Read every value below as a machine-learned estimate of what the stated method would give, not as a calculation or measurement. Some random noise has been added.

For the binding energy (separated minus paired, all defects neutral) of a single Ga atom replacing Ge next to one Cd atom in place of a host Si atom in SiGe (F-43m), ML-predicted HSE06 yields 0.6 eV.
We report the ML-predicted HSE06 total binding energy (neutral cluster relative to all its separate neutral parts, positive if bound) for a vacancy decorated with one Sn and three Bi on adjacent substitutional sites in Ge (Fd-3m) as 5.24 eV.
In ML-predicted HSE06, the overall cluster binding energy (all species neutral, positive when more stable than the fully separated parts) associated with the B3GaV cluster in Ge (Fd-3m) is about 1.01 eV.
For Ti at an interstitial site attached to a complex of one vacancy and two Te on adjoining lattice sites in Ge (Fd-3m), ML-predicted HSE06 gives the neutral-interstitial binding energy as about 1.84 eV.
For the binding energy (neutral pair relative to its separate neutral parts, positive if bound) of a vacant Ge site in SiGe, ordered as zinc blende (the real alloy is random) after capturing an interstitial Ni atom, ML-predicted HSE06 yields 3.15 eV.
If ML-predicted HSE06 is used for one Mo atom in an interstitial position bound to a monovacancy with three S substituted in its first shell in Si (Fd-3m) (remark: all defects neutral), the resulting interstitial trapping energy is 1.5 eV.
The ML-predicted HSE06 functional places the binding energy of the added interstitial for a single Cu interstitial added to the dopant-decorated vacancy Te4V in germanium (remark: all defects neutral) at 1.5 eV.
The ML-predicted HSE06 functional places the pair dissociation energy (energy needed to split the neutral pair into isolated neutral defects) for Si (Fd-3m) containing one B atom in an interstitial position and one Sc atom in place of a host Si atom as nearest neighbours at 4.4 eV.
For the 1NN complex of W substituting for Si with a single Se atom replacing Si in Si, ML-predicted HSE06 gives the binding energy (neutral pair relative to its separate neutral parts, positive if bound) as 1.80 eV.
At the ML-predicted HSE06 level, the interstitial binding energy (relative to the existing neutral cluster and a distant neutral interstitial, positive if bound) for a single Na interstitial bound to a dopant-vacancy complex of composition P4V in Ge is 2.5 eV.
With the ML-predicted HSE06 functional, the cluster binding energy (isolated neutral vacancy and dopants minus the neutral cluster) for the vacancy-dopant cluster BC2V in silicon works out to 1.58 eV.
Entry for one B atom in an interstitial position adjacent to interstitial B in Ge (Fd-3m): ML-predicted HSE06 neutral-state binding energy = 2.8 eV.
At the ML-predicted HSE06 level, the binding energy of the added interstitial for Zr at an interstitial site trapped by the vacancy-centred Bi3V cluster in Ge (Fd-3m) (remark: all defects neutral) is about 1.30 eV.
The neutral-state binding energy for an extra S atom between lattice sites adjacent to Ni occupying one Si site in SiGe, according to ML-predicted HSE06, is 1.4 eV.
ML-predicted HSE06 puts the pair dissociation energy (energy needed to split the neutral pair into isolated neutral defects) for the As-on-Ge substitution in the first coordination shell of As on a host lattice site in germanium at 0.3 eV.
At the ML-predicted HSE06 level, the binding energy (energy released when two neutral defects form a neutral pair) for Mn at a site normally held by Si and Sc at a site normally held by Ge in adjacent positions in the SiGe, ordered as zinc blende (the real alloy is random) lattice is 1.64 eV.
As for the Ta_i defect held at a monovacancy with three Sb substituted in its first shell in Ge (Fd-3m), the interstitial binding energy (relative to the existing neutral cluster and a distant neutral interstitial, positive if bound) with ML-predicted HSE06 comes out at about 2.30 eV.
If you need the association energy (energy released on pairing, with all species neutral) for Cl on a host lattice site and W substituting for Si in adjacent positions in the Si (Fd-3m) lattice, ML-predicted HSE06 gives about 2.2 eV.
